Calculated results with some random noise added

Q: What does approximate HSE give for the Ge-Hf pair (GeY–HfY) in cubic Y2O3?
A: The complex binding energy (energy cost of separating the pair) for Ge_Y (q = +1) + Hf_Y (q = +1) → (Ge_Y–Hf_Y) (q = +2) is -0.2 eV.

Q: What does approximate HSE give for the C-O pair (CB–ON) in zinc-blende BN (remark: C_B–O_N(-3) has rearranged away from the named sites; some electrons of C_B–O_N(-3) may be the host's own)?
A: The complex binding energy (energy cost of separating the pair) for C_B (q = -1) + O_N (q = -1) + e⁻ → (C_B–O_N) (q = -3) is 1.91 eV.

Task: estimate the approximate HSE result for the C-Ca pair (CO–CaHf) in m-HfO2 (remark: the host may rearrange around Ca_Hf(0)).
Answer: complex binding energy (energy cost of separating the pair) for neutral pair from neutral constituents 5.48 eV

Task: estimate the approximate HSE result for the N-S pair (NC–SC) in diamond (C).
Answer: complex binding energy (energy cost of separating the pair) for E_F = E_v + E_g/2 2.15 eV

Q: What does approximate HSE give for Ga on In's site next to Zr on In's site in bixbyite In2O3 [Ia-3]?
A: The complex binding energy (energy cost of separating the pair) for neutral pair from neutral constituents is 0.11 eV.

Task: estimate the approximate HSE result for Si on Ge's site next to interstitial F in diamond-cubic Ge [Fd-3m].
Answer: complex binding energy (energy cost of separating the pair) for Si_Ge (q = 0) + F_i (q = -1) → (Si_Ge–F_i) (q = -1) 0.2 eV

Q: What does approximate HSE give for the Ga-In pair (GaSn–InSn) in tetragonal rutile SnO2?
A: The complex binding energy (energy cost of separating the pair) for Ga_Sn (q = -1) + In_Sn (q = -1) → (Ga_Sn–In_Sn) (q = -2) is -0.48 eV.

Task: estimate the approximate HSE result for the C-Zn pair (CAl–ZnAl) in sapphire (Al2O3) (remark: C_Al–Zn_Al(-3) has rearranged away from the named sites; the host may rearrange around C_Al–Zn_Al(-3); the host may rearrange around C_Al(-2)).
Answer: complex binding energy (energy cost of separating the pair) for C_Al (q = -2) + Zn_Al (q = -1) → (C_Al–Zn_Al) (q = -3) 0.26 eV

Q: What does approximate HSE give for the Se-Si pair (SeAs–SiGa) in zinc-blende GaAs?
A: The complex binding energy (energy cost of separating the pair) for Se_As (q = +1) + Si_Ga (q = +1) + 2 e⁻ → (Se_As–Si_Ga) (q = 0) is 0.16 eV.

Task: estimate the approximate HSE result for Al on Ga's site next to Zn on Ga's site in wurtzite GaN [P63mc].
Answer: complex binding energy (energy cost of separating the pair) for neutral pair from neutral constituents -0.38 eV

Task: estimate the approximate HSE result for the Zn-H pair (Zn_Cu–H_i) in Cu2 O1 [Pn-3m, No. 224].
Answer: complex binding energy (energy cost of separating the pair) for neutral pair from neutral constituents 1.88 eV

Q: What does approximate HSE give for the B-Hf pair (BSi–HfSi) in quartz (SiO2) [P3221, No. 154]?
A: The complex binding energy (energy cost of separating the pair) for B_Si (q = -1) + Hf_Si (q = 0) → (B_Si–Hf_Si) (q = -1) is -0.05 eV.